Estimates, from a fitted model

Columns: ML-estimated average atomic volume [Å³]; ML-estimated θ_D [kelvin]
RbHfS2, 23.3, 250
TiGeO$_4$, 10.06, 680
La$_3$(B$_3$Fe$_4$)$_2$, 12.99, 430
ZnCr$_2$Eu$_8$F$_{24}$, 14.12, 310
NiH$_{12}$Cl$_2$O$_{14}$, 9.44, 360
Ca$_3$Co$_3$B$_2$O$_{10}$, 10.98, 480
Sr3Eu2Mn4Si6O25, 12.43, 480
Cs$_3$Rb$_6$CeMo$_3$Cl$_{24}$, 30.3, 150
Ba$_4$VTa$_3$O$_{12}$, 13.69, 400
I4MoO3Pb2, 27.8, 130
Li$_2$WF$_6$, 11.11, 380
TbMnW$_2$O$_8$, 12.50, 350
F8O2GeNBr, 14.65, 200
CrPd$_3$, 14.49, 310
CaP2S8Si, 23.0, 270
WCo$_3$B$_2$, 9.45, 550
SrFe$_2$Se$_4$O$_{12}$, 14.25, 320
BaCr$_2$TeO$_7$, 12.94, 390
GaAs0.97Bi0.03 [F-43m], 22.9, 330
Sc3CuSiS7, 18.83, 370
LiBH$_6$C$_4$O$_2$Cl$_4$, 13.89, 240
Cr$_4$COF$_6$, 12.47, 360
La$_9$Mo$_2$O$_{19}$, 15.42, 380
InFe$_{0.08}$Mo$_{0.92}$HSeO$_7$ [C2/c, no. 15], 13.27, 280